Surrogate-model predictions

Formula, System, Method, Energy gain upon Fe_Al(+1) + H_i(+1) → Fe_Al–H_i(+2) [eV]
α-Al2O3, first-neighbour pair formed by one H atom in an interstitial position and the Fe_Al substitutional defect, ML-HSE06, -0.21